The following values are all machine-learning estimates of the named functional's results, rather than calculations or measurements. Some random noise has been added.

Result for Sn(100) bonded to Si-terminated Ti3SiC2(0001) (312 MAX structure) with an amount of N equivalent to 1.10 ML in between (remark: this method has passed no lab check, and failed one on pairs that react), surrogate r²SCAN+rVV10 level, work of separation after relaxation: about 0.34 J/m^2.
Our surrogate HSE06 hybrid DFT estimate of the binding energy (positive if they attract) (between neutral defects) for the complex formed by fluorine incorporated on the arsenic sublattice and a palladium interstitial in zincblende aluminum arsenide (F4̄3m) is 2.0 eV.
Modelling the interface between Ag(111) and Al2O3(0001) (corundum structure) containing Cl at a dose of 8.0e14 cm^-2 (remark: not checked against measurements) with surrogate r2SCAN meta-GGA, one finds that the separation energy per unit area (after relaxation, impurity kept on the side that minimizes the energy) is about 0.4 J/m^2.
According to surrogate r²SCAN+rVV10, the relaxed work of separation (impurity left on the energetically preferred surface) for the Nb(110)-on-Ti2N(111) (anti-rutile structure) interface carrying B at 2.3 atoms per nm² (remark: this method has passed no lab check, and failed one on pairs that react) equals about 4.0 J/m^2.
In this work, the impurity-modified work of separation for Zn(0001) bonded to SiO2(100) (rutile structure) with 9.0 Al atoms per square nanometre in between (remark: this method failed a lab check: a work of adhesion's change between two substrates) at the surrogate r²SCAN+rVV10 level is 0.4 J/m^2.
Here the interstitial detachment energy (cost of moving the added interstitial far from the cluster, all species neutral) for the W_i defect trapped by the vacancy-dopant cluster Mg2V in silicon (Si) is given by surrogate HSE06 hybrid DFT as about 3.05 eV.
The surrogate r2SCAN meta-GGA functional places the segregation energy (dopant energy at the best interface site minus that inside the semiconductor) for the B_i defect in the interfacial region of Zr2Cu (relaxed from COD 1524981)/Si(111) (remark: an idealized interface) at -4.0 eV.
Surrogate HSE06 hybrid DFT predicts the pair dissociation energy (energy needed to split the neutral pair into isolated neutral defects) for Be at a site normally held by W and one Mo atom adsorbed on the sheet in adjacent positions in the single-layer WS2 lattice to be 5.62 eV.
Method: surrogate HSE06 hybrid DFT; property: binding energy for neutral pair from neutral constituents (energy released on pairing); structure: a pair made of titanium in an interstitial position and an arsenic vacancy in As1 Ga1; value: 2.9 eV.
Method: surrogate r2SCAN meta-GGA; property: interfacial dopant segregation energy; structure: a-Y0.8Sr0.2O1.4 on Si(100) with the O interstitial at the interface (remark: an idealized interface; a learned potential made the glass); value: about -1.36 eV.
Note that the surrogate r2SCAN meta-GGA relaxed work of adhesion for Co(0001) on N-terminated MoN(11-20) (δ-MoN structure) with Mg at a coverage of 0.24 ML where the two meet (remark: not checked against measurements) is 1.8 J/m^2.
Property: association energy (energy cost of separating the pair) for neutral defects; system: the Sᵢ-Wᵢ complex in zinc-blende SiGe (ordered alloy); surrogate HSE06 hybrid DFT value: about 0.63 eV.
Result for a single Sb atom replacing Se adjacent to the Mo adatom in single-layer MoSe2, surrogate HSE06 hybrid DFT level, pairing energy (isolated neutral defects minus neutral pair, positive if bound): 1.2 eV.
[surrogate HSE06 hybrid DFT] The binding energy (positive if they attract) (between neutral defects) for the Li(i)–Te(O) pair in magnesia is about 0.5 eV.
